- As1 Cu2 Ir1 Ni3 S5 (P-1), La at the S position (LaS): ML-DD-RSH-CAM (remark: further charges may be stable) (0/−) thermodynamic transition level above the valence band edge 0.56 eV
- CsCl-type HoMg (111) on top of hexagonal MoS2 (0001): ML-r²SCAN+rVV10 with HSE06 band edges (remark: this method failed a lab check; 4f levels left out) Schottky barrier to the conduction band 0.52 eV
- Hf1 N4 W3(010) surface (Cmmm): ML-DFT-r2SCAN surface energy σ 1.35 J m-2
- Al0.9375Ga0.0625Sb/Al0.5625Ga0.4375As0.4375P0.5625 heterojunction on a (001) In0.8125Al0.1875As substrate: ML-HSE06 + spin-orbit coupling (remark: this method failed a lab check) valence band offset E_v(Al0.9375Ga0.0625Sb) − E_v(Al0.5625Ga0.4375As0.4375P0.5625) 0.47 eV
- Mg2ZrO4 (Imma): ML-DFT-r2SCAN (remark: without LO-TO splitting) highest-frequency Γ mode without LO–TO splitting 689 cm⁻¹
- Al0.625Ga0.375Sb/Si0.375Ge0.625 heterojunction on a (110) Ge substrate: ML-HSE06 + spin-orbit coupling (remark: this method failed a lab check) valence band offset E_v(Al0.625Ga0.375Sb) − E_v(Si0.375Ge0.625) 0.57 eV
- BaNdGaO4 (P212121), N on O's site: ML-r²SCAN with HSE06 band edges (remark: further charges may be stable; 4f levels left out) (0/−) thermodynamic transition level above the valence band edge 2.18 eV
- As2 Cu4 S7 Sn2 Te2 Y2(112) surface (P-1): ML-r²SCAN+rVV10 surface energy σ 0.52 J m-2
- cubic Fe (111) on top of cubic GaP (110): ML-r²SCAN+rVV10 with HSE06 band edges (remark: this method failed a lab check) Schottky barrier to the conduction band 1.23 eV
- AlN (10-10) covered by ZrCu5: ML-DFT-r2SCAN specific interfacial energy 1.59 J m-2
- Al3 Sc1 Ti2 (Cmmm): ML-DFT-r2SCAN estimated E_g 0.00 eV
- Ge1 Sc1 Te1 (P4/nmm), pair of Sc_Ge and Ge_Sc antisite defects, charge: 0: ML-DFT-r2SCAN formation energy of a pair of neighbouring anti-site defects 2.16 eV